Output of a DFT surrogate for materials that may not exist (not calculations):

When the (010) surface plane of orthorhombic ZnCs2Se2 [Ibam, orthorhombic] is calculated with an ML model of the study of adsorption in HSE06+D4 (starting from r2SCAN+rVV10's structures), the HSE06-D4 adsorption energy of CO is -0.20 eV.
We ran ML-r2SCAN on the (201) surface of Sr2Pt [Pnma] and found that its work function is 2.59 eV.
When the (110) surface plane of orthorhombic FrGeOF [Pna21, orthorhombic] is calculated with ML-r2SCAN, the VBM depth below vacuum is 3.53 eV.
We ran ML-r2SCAN+rVV10 on monoclinic Sn3Nd4SbS8 [P21/c, monoclinic] and found that its E_f is -1.57 eV per atom.
When Ga on Sb's site in Cd3GaSbSe2S [Pmm2] is calculated with ML-HSE06 (remark: further charges may be stable), the ε(+/0) − E_v is 0.23 eV.
We ran ML-r2SCAN on hexagonal CrPrGe3 [P63/mmc, hexagonal] and found that its bulk modulus is 81 GPa.
We ran ML-r2SCAN on monoclinic SnLi2O3 [C2/c, monoclinic] (temp. 300 K) and found that its isotope-pure lattice thermal conductivity (LTC) is 2.60 W m⁻¹ K⁻¹.
We ran ML-r2SCAN on the (1-10) surface of Ni2MgSn [P1] and found that its work function is 4.15 eV.